# Learned estimates of DFT results for real and hypothetical materials

| Compound | Symmetry | System | Functional | Remark | Result |
|---|---|---|---|---|---|
| (0001)-oriented GaTa₄C₂P surface | P6̄m2, hexagonal | - | ML-r2SCAN | - | work function Φ 5.12 eV |
| Pd₄Al₃Ge (palladium aluminum germanide) | R3, rhombohedral | - | ML-r2SCAN | - | plasma frequency 4.50 eV |
| In₃Li₂As₅Se₆S₉ | C2/m, monoclinic | - | ML-r²SCAN+rVV10 | without LO-TO splitting | highest optical phonon frequency at Γ 392 1/cm |
| Y₃SbO₇ | C222₁, orthorhombic | - | ML-r²SCAN+U and HSE06 | - | total (electronic + ionic) dielectric constant 17.7 |
| ditantalum pentoxide (Ta₂O₅) | I4̄, tetragonal | (110) surface | ML-r2SCAN | - | E_surf 0.99 J/m^2 |
| La₀.₅₁Si₀.₄₉O₁.₂₄₈N₀.₃₃₂ glass | - | - | ML-r2SCAN | a learned potential made the glass | predicted Eg including tail states 3.42 eV |
| β-Al₀.₇₅In₀.₅Ga₀.₇₅O₃/β-AlGaO₃, strained to β-Ga₂O₃ (010) | - | - | an ML model of a dielectric-dependent hybrid+SOC | this method failed a lab check | band offset CBM(β-AlGaO₃) − CBM(β-Al₀.₇₅In₀.₅Ga₀.₇₅O₃) 1.14 eV |
| TiSn₂O₄ (titanium tin oxide) | P4₂/mbc, tetragonal | Zn_Ti center | ML-HSE06 | further charges may be stable | (0/-) defect level above the top of the valence band 0.05 eV |
| Sr₂CaB₂O₆ | R3̄m, rhombohedral | - | ML-HSE06 | - | predicted band gap 5.10 eV |
| Na₄PdO₄ (sodium palladium oxide) | I4/m, tetragonal | - | ML-HSE06 | - | predicted band gap 1.43 eV |
| Ca-Ga-Al compound Ca₂Ga₈Al | Amm2, orthorhombic | - | ML-r2SCAN | - | predicted band gap 0.00 eV |
| Sb₂₃Si₁₄Te₆₃ glass | - | - | ML-r²SCAN+rVV10 | a learned potential made the glass | dens. 5.22 g/cm3 |